Rough figures, taken from calculations and perturbed at random

Calculations on Sb on the Si sublattice with Te occupying one Si site as its nearest neighbour in c-Si with approximate HSE06 yield a +1/0 level relative to the VBM of 1.28 eV. Calculations on the nearest-neighbour pair of Mg on the Ga sublattice and a vacancy on the Ga sublattice in monoclinic Ga2O3 with approximate HSE06 (remark: Mg_Ga–v_Ga(-3) may not be converged; Mg_Ga–v_Ga can rearrange into a lower defect; the host may rearrange around v_Ga(-2); v_Ga can rearrange into a lower defect) yield a binding energy (positive if they attract) (Fermi level at mid-gap) of -0.31 eV. With approximate HSE06, we obtain for C substituting for O paired with Ta in place of one Hf atom in HfO2 in Pca21 an energy lowering upon pairing, C_O(-2) + Ta_Hf(+1) → C_O–Ta_Hf(-1) of 0.93 eV. With approximate HSE06, we obtain for the Ga_Al-V_O complex in θ-Al2O3 (remark: Ga_Al–v_O(+2) has rearranged away from the named sites) a binding energy evaluated at the valence band's top of -0.27 eV. Calculations on a vacancy on the O sublattice immediately neighbouring Hf substituting for Zr in monoclinic ZrO2 in P21/c with approximate HSE06 (remark: at or just beyond a band edge in HSE06) yield a ε(-1/-2) referenced to the valence band edge of 4.71 eV. With approximate HSE06, we obtain for Ga on Si's site next to interstitial K in α-quartz SiO2 in P3221 a binding energy (positive if they attract) (between neutral defects) of 7.05 eV. Calculations on the 1NN complex of substitutional La on the Hf site with the O vacancy in Hf0.5Zr0.5O2 in hafnia's polar orthorhombic form, with Hf and Zr in alternate (001) planes with approximate HSE06 yield a binding energy (positive if they attract) (La_Hf(-1) + v_O(-1) → La_Hf–v_O(-2)) of 0.27 eV. Calculations on the first-neighbour pair formed by the Al_Si substitutional defect and the N-on-O substitution in hafnon (HfSiO4) with approximate HSE06 (remark: the host may rearrange around Al_Si–N_O(+2)) yield a thermodynamic charge transition level (+3/+2) from the valence band of 1.88 eV. With approximate HSE06, we obtain for the N_O substitutional defect as a nearest neighbour of a single C atom replacing N in orthorhombic Si2N2O a binding energy associated with C_N(0) + N_O(+1) → C_N–N_O(+1) of 0.84 eV. Calculations on a nearest-neighbor pair of a Si_La substitution and Si substituting for La in hexagonal La2O3 with approximate HSE06 yield a stabilization energy of the pair in Si_La(-1) + Si_La(+1) → Si_La–Si_La(0) of 0.95 eV. With approximate r2SCAN, we obtain for Al-site Zn with an adjacent Al vacancy in charge state -4 in zinc-blende AlAs (remark: The guest and the vacancy have formal charges of one sign, so they may repel, and be kept together only by the definition) a hopping barrier for long-range diffusion (in all three dimensions) of 1.66 eV. With approximate HSE06, we obtain for Hf occupying one Y site adjacent to F substituting for O in bixbyite Y2O3 a binding energy associated with F_O(-1) + Hf_Y(-1) → F_O–Hf_Y(-2) of 0.24 eV.